# Estimates from a network trained on simulations for possibly hypothetical materials

Formula & Functional & Remark & ΔE$_{form}$ [eV/atom] \\
\hline
amorphous As51Se49 & ML-r2SCAN+rVV10 & a learned potential made the glass & 0.00 \\